Estimated by a model fitted to DFT

When Br interstitial, q = +3 in Ga2O3 (β-phase) is calculated with estimated r2SCAN, the hopping barrier for long-range diffusion is 0.77 eV.
We ran ML-predicted r2SCAN on the F_Ni-V_Ni pair in Ni (fcc) and found that its activation energy for migration is 0.98 eV.
We ran ML-r2SCAN on N hopping via vacancies in Ta (Im-3m) (bcc, on Ta's site, paired with a vacancy of Ta) and found that its migration enthalpy is 1.29 eV.
We ran ML-predicted r2SCAN on Nb atom at an interstitial site in charge state +3 in GeO2 (P42/mnm) (rutile) and found that its migration barrier is 2.1 eV.
When the +2 state of diffusing S interstitials in Si3N4 (P63/m) (β-phase) is calculated with ML-predicted r2SCAN, the migration energy is 0.59 eV.
We ran ML-predicted HSE06 on Ti interstitial with charge 0 in InP (zinc-blende) and found that its diffusion barrier is 1.18 eV.
We ran ML-predicted HSE06 on Y migration by the interstitial mechanism in BN (F-43m) (zinc-blende, charge +3) and found that its rate-limiting migration barrier is 2.39 eV.
We ran ML-r2SCAN on the +3 state of the N interstitial in LaAlO3 (rhombohedral) and found that its activation energy for migration is 1.4 eV.
We ran ML-predicted HSE06 on interstitial B atoms, q = 0 in zinc-blende ZnTe and found that its migration energy is 0.85 eV.
We ran estimated HSE06 on interstitial Ge [0] in ZrO2 (P42/nmc) (tetragonal) and found that its kinetic barrier to long-range diffusion is 1.25 eV.
We ran ML-HSE06 on Zn-site Zr with an adjacent Zn vacancy, q = 0 in ZnS (F-43m) (zinc-blende) and found that its migration energy is 1.6 eV.
When migration of interstitial As in HfO2 (P21/c) (monoclinic, charge +1) is calculated with ML-r2SCAN, the rate-limiting migration barrier is 2.8 eV.
When K(Al) diffusing via V(Al) in charge state -5 in Al2O3 (θ-phase) is calculated with surrogate r2SCAN, the rate-limiting migration barrier is 2.84 eV.
We ran ML-HSE06 on niobium migration by the interstitial mechanism in ZnO (P63mc) (wurtzite, charge +2) and found that its migration barrier is 1.02 eV.
When interstitial Be carrying total charge +2 in WSe2 (P63/mmc) (bulk 2H) is calculated with ML-r2SCAN, the migration barrier is 0.93 eV.
When N migration by the vacancy mechanism in NiSi2 (Fm-3m) (fluorite-type, on Si's site, paired with a vacancy of Si) is calculated with ML-predicted r2SCAN, the migration energy is 1.67 eV.